Rough figures, taken from calculations and perturbed at random.

The entry for the In$_{0.3125}$Al$_{0.6875}$As$_{0.8125}$P$_{0.1875}$/GaAs interface, (001) orientation, at the in-plane lattice constant of GaAs records the approximate HSE06 + SOC valence band step from GaAs to In$_{0.3125}$Al$_{0.6875}$As$_{0.8125}$P$_{0.1875}$ as about -0.3 eV.
Next is YGa0.25Lu0.75O3/KTa0.5Nb0.5O3 on SrTiO3(001), where approximate dielectric-dependent hybrid + SOC puts the valence band step from KTa$_{0.5}$Nb$_{0.5}$O$_3$ to YGa$_{0.25}$Lu$_{0.75}$O$_3$ at 0.37 eV.
Approximate HSE06 + SOC predicts the valence band step from In$_{0.1875}$Al$_{0.8125}$As$_{0.875}$P$_{0.125}$ to Al$_{0.5625}$Ga$_{0.4375}$As for the Ga$_{0.4375}$Al$_{0.5625}$As/In$_{0.1875}$Al$_{0.8125}$As$_{0.875}$P$_{0.125}$ interface, (001) orientation, at the in-plane lattice constant of AlAs to be about -0.09 eV.
For the InP/InP$_{0.875}$As$_{0.125}$ interface, (001) orientation, at the in-plane lattice constant of InP, approximate HSE06 + SOC gives the valence band step from InAs$_{0.125}$P$_{0.875}$ to InP as 0.12 eV.
Here the valence band step from CaTiO$_3$ to KNbO$_3$ for the KNbO$_3$/CaTiO$_3$ interface, (001) orientation, at the in-plane lattice constant of LaAl$_{0.75}$Lu$_{0.25}$O$_3$ is given by approximate dielectric-dependent hybrid + SOC as 0.00 eV.
Property: valence band step from AlSb to CdS$_{0.0625}$Se$_{0.9375}$; system: the CdSe$_{0.9375}$S$_{0.0625}$/AlSb interface, (110) orientation, at the in-plane lattice constant of Zn$_{0.5625}$Mg$_{0.4375}$Te; approximate HSE06 + SOC value: about -1.27 eV.
Our approximate HSE06 + SOC estimate of the valence band step from In$_{0.5625}$Al$_{0.4375}$P to InAs$_{0.3125}$P$_{0.6875}$ for InAs0.3125P0.6875/In0.5625Al0.4375P on InP(001) is about 0.4 eV.
For reference, the approximate HSE06 + SOC valence band step from GaAs to ZnSe for ZnSe/GaAs on Ge(110) is -1.2 eV.
